orthorhombic GeAsSe (001)/cubic GaP (110) heterojunction / ML-r2SCAN+rVV10 with HSE06 band edges / conduction offset (film less substrate): -0.53 eV
Mn₂O₄Si [Fd-3m] / ML-r2SCAN+U / largest atomic moment: 4.2 μB
Au₃Ti₄W₈ [I4mm] / ML-DFT-r2SCAN / Debye temperature: 327 K
MnNi₈ [I4/mmm] / ML-DFT-r2SCAN / transverse sound speed: 3.39 km/s
TaN (10-10) [P-6m2]/monoclinic ZrSe₃ (001) junction / ML-r2SCAN+rVV10 / interface dipole: 0.30 eV
Ba₂GeRh₄S₁₀Te [P4/mmm], evaluated at temperature T = 300 K / ML-DFT-r2SCAN / median lifetime (heat carriers): 11.4 ps
BaNbO₆Sb [P2₁/c] / ML-DFT-r2SCAN / r2SCAN gap without the coupling: 3.52 eV
I4/mmm Sr3Ti2O7(001) on Pnma BaI2(101) / ML-r2SCAN+rVV10 / shortest distance across: 2.81 Å